Crystal, Theory, Remark, Mass density ρm [g/cc]
58.6ZnO-14.9Ga2O3-26.4TeO2 glass (mol%), ML-r²SCAN+rVV10, a learned potential made the glass, 5.44
Ag12Mg88 glass, ML-r²SCAN+rVV10, a learned potential made the glass, 2.90
78SiO2-22In2O3 glass (mol%), ML-r²SCAN+rVV10, a learned potential made the glass, 3.79
77SiO2-14.9Sc2O3-8BaO glass (mol%), ML-r²SCAN+rVV10, a learned potential made the glass, 2.89
N51Nb32Sr17 glass, ML-DFT (r2SCAN), a learned potential made the glass, 5.27
50Al2O3-38.7B2O3-11.3TiO2 glass (mol%), ML-r²SCAN+rVV10, a learned potential made the glass, 2.74
52.6ZrO2-33.1TiO2-14.3La2O3 glass (mol%), ML-r²SCAN+rVV10, a learned potential made the glass, 5.32
amorphous Al26Ca16Te58, ML-r²SCAN+rVV10, a learned potential made the glass, 4.38
65.3Ta2O5-34.7MgO glass (mol%), ML-r²SCAN+rVV10, a learned potential made the glass, 7.19
B42P24Ni34 glass, ML-DFT (r2SCAN), a learned potential made the glass, 5.26
Ge34S58Te8 glass, ML-r²SCAN+rVV10, a learned potential made the glass, 3.11
amorphous Mg57Ta32W7Ni4 oxide, ML-r²SCAN+rVV10, a learned potential made the glass, 5.90